Estimates for ideal, clean interfaces

According to ML-estimated r2SCAN+rVV10, hexagonal ZrTe (10-11) with a hexagonal Sm (0001) overlayer has a work of separation of 2.21 J/m².
At the ML-estimated r2SCAN+rVV10 level, rhombohedral KHoS2 (10-14) with a hexagonal NbGe2 (10-10) overlayer (remark: this method failed a lab check: work of separation) shows a work of separation of 1.11 J/m².
According to ML-estimated r2SCAN+rVV10, P63/mmc Tb(0001) on P6/mmm YCu5(11-21) has a work of separation of 2.98 J/m².
At the ML-estimated r2SCAN+rVV10 level, cubic ZrN (100) with a cubic LaNi2 (100) overlayer shows a work of separation of 2.12 J/m².
According to ML-estimated r2SCAN+rVV10, tetragonal CaHCl (001) with a hexagonal Ta2GaC (0001) overlayer (remark: this method failed a lab check: work of separation) has a work of separation of 0.41 J/m².
According to ML-estimated r2SCAN+rVV10, hexagonal Co (10-10) with a hexagonal AlB2 (10-11) overlayer has a work of separation of 4.2 J/m².
According to ML-estimated r2SCAN+rVV10, P213 RhSi(110) on I4/mmm WSi2(001) has a work of separation of 3.01 J/m².
According to ML-estimated r2SCAN+rVV10, tetragonal K2UO4 (001) with a hexagonal AuSn (0001) overlayer (remark: this method failed a lab check: work of separation) has a work of separation of 0.33 J/m².
At the ML-estimated r2SCAN+rVV10 level, F-43m ZnS(110) on Pm-3m CsPbCl3(110) shows a work of separation of 0.43 J/m².
According to ML-estimated r2SCAN+rVV10, cubic ScRh3 (111) with a hexagonal Zr (0001) overlayer has a work of separation of 4.77 J/m².
According to ML-estimated r2SCAN+rVV10, cubic TiN (100) with a trigonal Ti2O (10-10) overlayer has a work of separation of 3.53 J/m².
At the ML-estimated r2SCAN+rVV10 level, trigonal V6C5 (0001) with a cubic LaZn (111) overlayer shows a work of separation of 3.25 J/m².